ML-DFT (r2SCAN) predicts that InGeSe2 (space group I4mm, no. 107) has a ρ × λ (best axis) of 18.1 ×10⁻¹⁶ Ω m².
ML-DFT (r2SCAN) gives GaZnMn (space group Cmcm, no. 63) a ρ × λ (best axis) of 12.6 ×10⁻¹⁶ Ω m².
ML-DFT (r2SCAN) predicts that FeMgCa2 (space group P4/mmm, no. 123) has a ρ × λ (best axis) of 15.2 ×10⁻¹⁶ Ω m².
ML-DFT (r2SCAN) gives ZrMn3P2 (space group C2/m) a ρ × λ (best axis) of 22.4 ×10⁻¹⁶ Ω m².